Values estimated by a neural network for possibly hypothetical materials (not simulated directly)

When BaLa₃Ga₈CoRh₃ (space group Cmcm) is calculated with ML-r²SCAN, the elastic modulus c13 is 55 GPa.

When CaZn₂O₃ (space group Imm2) is calculated with ML-r²SCAN, the vibrational free energy at 100 K is 54.5 meV atom⁻¹.

When C₂₈H₃₂PtP₂Se₂ (space group P-1) is calculated with ML-r2SCAN+rVV10, the DOS effective mass md* of the conduction band is 5.4 m_0.

We ran ML-r²SCAN on Au2Ir3AgSn4 (space group P-4m2) and found that its formation energy with SOC is -0.07 eV/atom.

We ran ML-r2SCAN+rVV10 on Ba₃La₄Sc₂Ge₃S₆ (space group P-3m1) and found that its D(EF) is 0.143 per eV per atom.

When Hf₃Zr₃RuSb₂ (space group P-62m) is calculated with ML-r²SCAN, the estimated band gap with SOC is 0.00 eV.

We ran ML-r²SCAN on MgPtIn₆ (space group P4/mmm) and found that its position of the reflectivity dip is 600 nm.

We ran ML-r²SCAN on BaNiHgAl (space group P-3m1) and found that its real dielectric function ε1(633 nm) is -3.7.